These calculated values have been blurred a little, so none is exact

formula; case; theory; remark; result
monoclinic HfO2; nearest-neighbor pair of Si substituting for Hf and Nb substituting for Hf; approximate HSE06; -; energy released by the reaction Nb_Hf(+1) + Si_Hf(0) → Nb_Hf–Si_Hf(+1) 0.44 eV
monoclinic ZrO2; nearest-neighbour configuration of Al on the Zr sublattice and one F atom in an interstitial position; approximate HSE06; "Al_Zr–F_i can rearrange into a lower defect; F_i can rearrange into a lower defect"; pair binding energy (Al_Zr(-1) + F_i(-1) → Al_Zr–F_i(-2)) 0.29 eV